# Properties predicted by machine learning for possibly hypothetical materials (not simulated directly)

ML-r²SCAN predicts that In2Ca5 (P21/m, monoclinic) has a bulk modulus of 27.5 GPa.
ML-r²SCAN+rVV10 gives Mo2MnSe4Cl2 (P-3m1, trigonal) a bulk modulus of 40.3 GPa.